ML-r2SCAN meta-GGA predicts that intermetallic HfZr9In2 in #38 has a position of the lowest plasmon resonance of 16.1 eV. ML-r2SCAN meta-GGA gives intermetallic Sc6Mo2Ag in #71 a position of the lowest plasmon resonance of 12.0 eV. ML-r2SCAN meta-GGA gives the thorium cobalt aluminum telluride Th3Co3AlTe2 in #160 a position of the lowest plasmon resonance of 15.0 eV. ML-r2SCAN meta-GGA predicts that intermetallic HfNiPdAl in #216 has a position of the lowest plasmon resonance of 15.3 eV. ML-r2SCAN meta-GGA predicts that intermetallic Ho6Ru7Ga16 in #225 has a position of the lowest plasmon resonance of 16.6 eV. ML-r2SCAN meta-GGA predicts that the palladium gallium antimonide Pd12Ga3Sb in #123 has a position of the lowest plasmon resonance of 17.5 eV. ML-r2SCAN meta-GGA gives intermetallic Zr6GaSn2 in #189 a position of the lowest plasmon resonance of 16.1 eV. ML-r2SCAN meta-GGA gives intermetallic Zr3Pd in #11 a position of the lowest plasmon resonance of 14.7 eV. ML-r2SCAN meta-GGA gives YPtN2Si in #107 a position of the lowest plasmon resonance of 14.2 eV. ML-r2SCAN meta-GGA predicts that the barium palladium tin phosphide Ba2Pd4SnP3 in #115 has a position of the lowest plasmon resonance of 12.7 eV. ML-r2SCAN meta-GGA gives intermetallic Sc4PdAg in #216 a position of the lowest plasmon resonance of 11.6 eV. ML-r2SCAN meta-GGA gives Ru3Au in P4/mmm a position of the lowest plasmon resonance of 10.7 eV. ML-r2SCAN meta-GGA gives intermetallic Gd2In2Al in #12 a position of the lowest plasmon resonance of 12.7 eV. ML-r2SCAN meta-GGA predicts that intermetallic AgInAl2 in #63 has a position of the lowest plasmon resonance of 12.8 eV. ML-r2SCAN meta-GGA gives Mg2BPPd2Rh10 in #2 a position of the lowest plasmon resonance of 19.5 eV. ML-r2SCAN meta-GGA predicts that intermetallic Rh5AuGa4 in #123 has a position of the lowest plasmon resonance of 19.1 eV. ML-r2SCAN meta-GGA gives InTi3Ni8 in R3m a position of the lowest plasmon resonance of 12.7 eV. ML-r2SCAN meta-GGA predicts that PdIn4 in C2/m has a position of the lowest plasmon resonance of 11.4 eV. ML-r2SCAN meta-GGA gives the manganese copper silicide Mn2CuSi2 in #12 a position of the lowest plasmon resonance of 19.0 eV. ML-r2SCAN meta-GGA gives MgSiSn in #139 a position of the lowest plasmon resonance of 14.4 eV. ML-r2SCAN meta-GGA predicts that intermetallic Ca2YIn7Ga4 in #65 has a position of the lowest plasmon resonance of 12.2 eV. ML-r2SCAN meta-GGA predicts that Sr4Zn3Cd4Sn2Mo3Au4 in #115 has a position of the lowest plasmon resonance of 11.5 eV. ML-r2SCAN meta-GGA gives YPdGa3 in I4mm a position of the lowest plasmon resonance of 13.9 eV. ML-r2SCAN meta-GGA predicts that intermetallic HfTa4Nb5 in #123 has a position of the lowest plasmon resonance of 15.1 eV.